Output of a DFT surrogate for possibly hypothetical materials (not first-principles results)

ML-r2SCAN+rVV10 shifted to the HSE06 gap run on cubic Li₆SbH₂I (space group #225) finished: onset of direct absorption at 1 per μm = 3.16 eV